Estimated by a model fitted to DFT

baddeleyite-type HfO₂, Mn_Hf–Se_O complex / surrogate HSE06 (remark: shallow levels aren't counted) / transition level above valence band (+4/+3): 1.05 eV
3C-SiC, Ge_Si–O_C complex / ML-HSE06 (remark: shallow levels aren't counted) / transition level above valence band (+2/+1): 1.73 eV